Estimates, from a fitted model

# ML-estimated band gap [eV]
Rb₃Pr₃Mg₃Al₂Te₁₂ = 1.90
Pb₀.₈₅Sr₀.₁₅O (P4/nmm, tetragonal) = 2.38
Ca₀.₈Sr₀.₂S = 4.25
SrSF = 2.77
NaNb₁.₉Ba₀.₁PS₁₀ = 1.83
InSb₀.₂P₀.₈ = 0.91
Ga₀.₉Bi₀.₁S (P6₃/mmc, hexagonal) = 2.10
K₃NaGe₃Se₈ = 2.29